Properties predicted by machine learning for materials that may not exist (not first-principles results)

Calculations on a (112)-oriented surface of Na₂CuO₂ (Immm) with ML-r²SCAN yield an ionization energy of 3.52 eV.
With ML-r2SCAN+rVV10, we obtain for the (001) surface of Cs2SrGeTeSe4S2 (P-1) an ionization energy of 4.73 eV.
With ML-r2SCAN+rVV10, we obtain for a (112̄0)-oriented surface of YAlO₃ (P6₃cm) an ionization energy of 5.91 eV.
With ML-r2SCAN+rVV10, we obtain for the (110) surface of BaAu3GaS4 (P4/nmm) an ionization energy of 5.19 eV.
Calculations on the (001) surface of Cs3BiTe3 (C2/c) with ML-r2SCAN+rVV10 yield an ionization energy of 3.86 eV.
Calculations on a (001)-oriented surface of AgCd₂AlS₄ (I4̄2m) with ML-r²SCAN yield an ionization energy of 5.68 eV.
Calculations on a (101)-oriented surface of PbICl (Pnma) with ML-r2SCAN+rVV10 yield an ionization energy of 6.68 eV.
With ML-r2SCAN+D4, we obtain for a (100)-oriented surface of Bi₂S₃ (Pnma) an ionization energy of 5.79 eV.
Calculations on a (101)-oriented surface of YOI (P4/nmm) with ML-r²SCAN yield an ionization energy of 5.83 eV.
With ML-PBEsol, we obtain for a (100)-oriented surface of RbSr₃O₃F (I4̄3m) an ionization energy of 3.03 eV.
With ML-r²SCAN, we obtain for a (301̄)-oriented surface of Cu₄MgZnGe₂O₈ (P2/m) an ionization energy of 4.83 eV.
Calculations on a (110)-oriented surface of Al₂SnS (I4̄2d) with ML-r²SCAN yield an ionization energy of 4.97 eV.
Calculations on a (110)-oriented surface of LaBiO₄ (Cmc2₁) with ML-r²SCAN yield an ionization energy of 6.01 eV.
With ML-r²SCAN, we obtain for a (010)-oriented surface of Be₃GaPSe₃ (Pmc2₁) an ionization energy of 5.82 eV.
With ML-r²SCAN, we obtain for a (110)-oriented surface of CdAl₂I₈ (C2/m) an ionization energy of 6.65 eV.
Calculations on a (100)-oriented surface of MgAsP (Pna2₁) with ML-r²SCAN yield an ionization energy of 4.61 eV.
With ML-r2SCAN+rVV10, we obtain for a (101̄)-oriented surface of CaBi₂O₄ (C2/c) an ionization energy of 5.14 eV.
Calculations on a (001)-oriented surface of Be₄HgTe₅ (I4̄m2) with ML-r2SCAN+rVV10 yield an ionization energy of 4.83 eV.
Calculations on a (001)-oriented surface of Rb₂GeTe₄ (P2₁/m) with ML-r2SCAN+rVV10 yield an ionization energy of 4.11 eV.
Calculations on a (011)-oriented surface of La₂Al₂Br₃Cl₉ (P1) with ML-r²SCAN yield an ionization energy of 7.93 eV.
Calculations on a (111)-oriented surface of YSc₂Ge₆SbTe₁₂ (C2/m) with ML-r²SCAN yield an ionization energy of 4.90 eV.
Calculations on a (021)-oriented surface of TlGeSe₃ (P2₁/c) with ML-r2SCAN+rVV10 yield an ionization energy of 5.35 eV.
With ML-r²SCAN, we obtain for a (110)-oriented surface of Mg₂AuInS₄ (I4̄2m) an ionization energy of 5.97 eV.
Calculations on a (210)-oriented surface of ordered Cs₀.₅Na₀.₅H₃ (Pmc2₁) with ML-r²SCAN yield an ionization energy of 5.41 eV.
Calculations on a (0001)-oriented surface of Bi₄As₂Se₃ (P3̄m1) with ML-r2SCAN+D4 yield an ionization energy of 5.91 eV.
Calculations on a (0001)-oriented surface of CsBe₂PF₈ (P3̄) with ML-r2SCAN+rVV10 yield an ionization energy of 6.55 eV.
Calculations on the (100) surface of AgAlTiSe4 (I-4) with ML-r²SCAN yield an ionization energy of 6.26 eV.
Calculations on a (111)-oriented surface of InPr₃O₆ (Ia3̄) with ML-r²SCAN (remark: 4f levels left out) yield an ionization energy of 5.35 eV.
With ML-r2SCAN+rVV10, we obtain for a (101̄0)-oriented surface of AgGaAl₄S₈ (P31m) an ionization energy of 6.05 eV.
Calculations on a (011̄2)-oriented surface of AuCrS₂ (R3m) with ML-r²SCAN yield an ionization energy of 5.71 eV.
Calculations on a (001)-oriented surface of AlN (I4₁/amd) with ML-r2SCAN+rVV10 yield an ionization energy of 4.75 eV.
Calculations on a (401̄)-oriented surface of LiY₂AuSe₄ (C2/m) with ML-r²SCAN yield an ionization energy of 5.42 eV.